CaLa2RhS6 (P21/c) by ML-PBEsol+U → refractive index 3.38